Surrogate-model predictions for known or invented materials.

According to ML-r²SCAN, La5 N1 [R-3m, No. 166] has a vibrational free energy (100 K) of 10.5 meV/atom.